These calculated values have been blurred a little, so none is exact

Formula	Symmetry	System	Method	Remark	Result
monoclinic HfO2	P21/c	Sr on Hf's site next to W on Hf's site	approximate HSE06	-	E_b (energy released on pairing) for (Sr_Hf–W_Hf)′ from Sr_Hf′′ + W_Hf• 0.39 eV
4H-SiC	P63mc	Ga on Si's site next to a vacancy of Si	approximate HSE06	Ga_Si–v_Si(+1) can rearrange into a lower defect; Ga_Si–v_Si(0) can rearrange into a lower defect; Ga_Si–v_Si can rearrange into a lower defect; at or just beyond a band edge in HSE06	E(+1/0) - E_VBM 0.19 eV